Rough figures, taken from calculations and perturbed at random

{"compound": "Si2N2O", "space_group": "Cmc21", "system": "B_Si substitutional defect with Al substituting for Si as its nearest neighbour", "method": "approximate HSE06", "pair binding energy (Al_Si(0) + B_Si(+1) → Al_Si–B_Si(+1)) [eV]": 0.82}